- In₀.₇₅Al₀.₂₅P₀.₇₅Sb₀.₂₅/InAs heterostructure on a (001) ZnTe substrate: ML-HSE06 + spin-orbit coupling (remark: this method failed a lab check) valence band offset ΔEv (positive if lower in InAs) -0.01 eV
- Fe(110) deposited on cubic ZrO₂(111): ML-r2SCAN+rVV10 (remark: this method failed a lab check) separation work 1.62 J/m²
- H23C26S2N3O5 (R-3m): ML-r2SCAN+rVV10 electron band mass 7.9 m₀
- Nb3Te4 (P63/m), neutral Te vacancy, Te-rich: ML-r2SCAN+rVV10 E_form 3.11 eV
- cubic CdS(100) on top of ScNiBi(110): ML-r2SCAN+rVV10 with HSE06 band edges valence band offset ΔEv (positive if lower in ScNiBi) -2.05 eV
- Ca₂Sn(100) deposited on SrMg₂As₂(0001): ML-r2SCAN+rVV10 (remark: this method failed a lab check) separation work 1.05 J/m²
- double-layer SbAsO₄: ML-r2SCAN+rVV10 (remark: this method failed a lab check) interfacial work of separation 0.436 J/m²
- orthorhombic KZrO₅As (Pna2₁, #33): ML-HSE06 predicted band gap 5.74 eV
- a-LaYAlON (22.5 at.% La, 10 at.% Y, 9.2 at.% Al, 50.2 at.% O and 8.2 at.% N): ML-r2SCAN+rVV10 (remark: a learned potential made the glass) mass density 5.47 g/cm3
- monoclinic ZrCaC₂O₇ (C2, #5): ML-r2SCAN static relative permittivity 11.3
- tetragonal W₂Mo₃Ni₁₄Hf (P4mm, #99), (103) slab: ML-r2SCAN work function φ 4.83 eV
- Mo-Ge amorphous alloy (17 at.% Ge, balance Mo): ML-r2SCAN (remark: a learned potential made the glass) mass density 9.53 g/cm3
- Ce2MgNb2N8 (C2/c), (221) surface, from the bulk band edges: ML-r2SCAN VBM depth below vacuum 4.72 eV
- orthorhombic Sc₅Cu (Cmmm, #65), (131) slab: ML-RPBE RPBE-calculated oxygen adsorption energy ΔE_O* -3.62 eV
- Sm2Ir2Pt (I4/mmm): ML-r2SCAN, quasi-harmonic to first order r²SCAN orientation-averaged coefficient of linear thermal expansion at 300 K 9.1 ppm/K
- rhombohedral AuK₅Sb₂ (R-3m, #166): ML-r2SCAN+rVV10 effective mass of a hole (m*h) 2.19 m₀
- monoclinic AuAg₃Ba₃ (C2/m, #12): ML-r2SCAN formation energy per atom -0.40 eV per atom
- orthorhombic YCu₃O₈Se₂Cl (Pmmn, #59), absolute temperature 300 K: ML-r2SCAN κ_lat without phonon-isotope scattering 1.29 W/(m K)
- cubic MgMn₃N (Pm-3m, #221): ML-r2SCAN modulus of rigidity 79 GPa
- a-SiO₂/a-HfO₂ interface with U–Sn oxide interlayer (cation ratio 75:25): ML-r2SCAN (remark: a learned potential made the glass; this method failed a lab check; the HfO2 is largely crystalline) threshold voltage shift -0.193 V
- rhombohedral ordered Sr₀.₅Ca₀.₅PbO₃ (R-3, #148): ML-r2SCAN ε∞ (r2SCAN) 4.16
- hexagonal Mn₆LuGe₆ (P6/mmm, #191), neutral Mn vacancy, Mn-rich conditions: ML-r2SCAN E_form 1.67 eV
- SiGe (96.875% Ge)/Ge heterostructure on a (001) GaAs substrate: ML-HSE06 + spin-orbit coupling (remark: this method failed a lab check) valence band offset ΔEv (positive if lower in Ge) -0.03 eV
- MoRh₃/AlN(10-10) stack: ML-r2SCAN γ_int 2.60 J/m²